ML-HSE06 predicts that KBa2ZnFe2N7 in P-1 has an optical index n of 2.56.